| Formula | Symmetry | Case | Theory | Remark | Result |
|---|---|---|---|---|---|
| intermetallic Mg₄Pd₃Zr₂ | P4₂/nnm, tetragonal | - | ML-r2SCAN meta-GGA | - | mean interband ε2 from 800 to 2500 nm 43.4 |
| HfP₂Se₇ | Fdd2, orthorhombic | Hᵢ, under the most favorable growth conditions for the defect | ML-r²SCAN+rVV10 with HSE06 band edges | further charges may be stable | formation energy with Fermi level at valence band top (charge +1) 0.31 eV |
| B₃₂Fe₃₉Ti₂₉ metallic glass | - | - | ML-r2SCAN meta-GGA | a learned potential made the glass | mean coordination 11.6 |
| junction between Ga₀.₁₈₇₅Al₀.₈₁₂₅Sb and InAs₀.₂₅P₀.₄₃₇₅Sb₀.₃₁₂₅ on GaSb(110) | - | - | ML-HSE06+SOC | - | estimated first layer's gap 1.36 eV |